# A fitted model's guesses for possibly hypothetical materials (not first-principles results)

Compound, Symmetry, Case, Method, κL (isotopically pure) [W m⁻¹ K⁻¹]
C₇H₅O₂Cl, P2₁, 300 K, ML-DFT-r2SCAN, 1.5